Surrogate-model predictions:

ML-r²SCAN run on Mg2AuAl3 [P63/mmc] finished: ΔHf = -0.3 eV/atom